Surrogate-model predictions for materials that may not exist (not calculations).

ML-r²SCAN+rVV10 with HSE06 band edges gives corundum-structured indium oxide (011̄2) with a molybdenum(110) overlayer a φBn of -0.64 eV.
ML-r²SCAN+rVV10 with HSE06 band edges gives Mo(110) on Ca-ended CaTiO3(010) (orthorhombic perovskite structure) a φBn of 0.35 eV.
ML-r²SCAN+rVV10 with HSE06 band edges gives calcium carbonate (101̄4) with a nickel(001) overlayer a φBn of 3.57 eV.
ML-r²SCAN+rVV10 with HSE06 band edges gives SrO-terminated strontium titanate (001) with a strontium(111) overlayer a φBn of 0.09 eV.
ML-r²SCAN+rVV10 with HSE06 band edges predicts that antimony trioxide (100) with a CuPd(110) overlayer has a φBn of 1.40 eV.
ML-r²SCAN+rVV10 with HSE06 band edges predicts that tin dioxide (100) with a gold(111) overlayer has a φBn of -0.34 eV.
ML-r²SCAN+rVV10 with HSE06 band edges predicts that Bi(0001) on LiNbO3(11−20) (lithium niobate structure) has a φBn of 0.95 eV.
ML-r²SCAN+rVV10 with HSE06 band edges gives yttrium orthoaluminate (100) with a platinum(111) overlayer a φBn of 4.06 eV.
ML-r²SCAN+rVV10 with HSE06 band edges gives calcium zirconate (001) with a platinum(001) overlayer a φBn of 2.63 eV.
ML-r²SCAN+rVV10 with HSE06 band edges predicts that Zn(0001) on YVO4(110) (zircon structure) has a φBn of 0.31 eV.
ML-r²SCAN+rVV10 with HSE06 band edges predicts that strontium fluoride (111) with a thallium(0001) overlayer has a φBn of 3.02 eV.
ML-r²SCAN+rVV10 with HSE06 band edges predicts that corundum-structured alumina(112̄0) with a gallium(010) overlayer has a φBn of 3.14 eV.
ML-r²SCAN+rVV10 with HSE06 band edges predicts that aluminum nitride (112̄0) with a nickel(001) overlayer has a φBn of 3.09 eV.
ML-r²SCAN+rVV10 with HSE06 band edges gives magnesium oxide (110) with a palladium(001) overlayer a φBn of 3.63 eV.
ML-r²SCAN+rVV10 with HSE06 band edges gives strontium hafnate (001) with a cobalt(0001) overlayer a φBn of 1.97 eV.
ML-r²SCAN+rVV10 with HSE06 band edges gives Pt3Sn(111) on LaPO4(010) (monazite structure) a φBn of 4.23 eV.